Surrogate-model predictions

cubic TmTl(111) deposited on cubic SrF2(111) was studied in surrogate r2SCAN+rVV10 (remark: this method failed a lab check: work of separation), where its work of separation equals 0.78 J/m². cubic Rh(111) deposited on cubic CoSi2(111) was studied in surrogate r2SCAN+rVV10, where its work of separation equals 4.54 J/m². Within surrogate r2SCAN+rVV10, Cmcm ZrSi2(010) on P42/ncm AuBr(001) (remark: this method failed a lab check: work of separation) is found to have a work of separation of 1.63 J/m². hexagonal YCu5(10-10) deposited on TaN(10-10) [P-62m] was studied in surrogate r2SCAN+rVV10, where its work of separation equals 4.15 J/m². Within surrogate r2SCAN+rVV10, cubic VH2(110) deposited on SiC(110) [F-43m] (remark: this method failed a lab check: work of separation) is found to have a work of separation of 3.06 J/m². Within surrogate r2SCAN+rVV10, hexagonal La(0001) deposited on monoclinic In2Si2O7(110) (remark: this method failed a lab check: work of separation) is found to have a work of separation of 2.83 J/m². Within surrogate r2SCAN+rVV10, cubic PtIn2(111) deposited on cubic LaH2(111) is found to have a work of separation of 1.4 J/m². cubic ScPt3(100) deposited on cubic ThTe(111) was studied in surrogate r2SCAN+rVV10, where its work of separation equals 3.95 J/m². cubic YRh2(111) deposited on monoclinic ZrSe3(001) was studied in surrogate r2SCAN+rVV10 (remark: this method failed a lab check: work of separation), where its work of separation equals 2.13 J/m². Within surrogate r2SCAN+rVV10, Pnma CaTiO3(100) on I41/a AgTcO4(001) is found to have a work of separation of 0.9 J/m². Ca(001) on Ni2B(101) (CuAl2 structure) was studied in surrogate r2SCAN+rVV10 (remark: this method has passed no lab check, and failed one on pairs that react), where its work of separation equals 2.81 J/m². cubic La(100) deposited on cubic NdN(100) was studied in surrogate r2SCAN+rVV10 (remark: this method failed a lab check: work of separation), where its work of separation equals 1.81 J/m².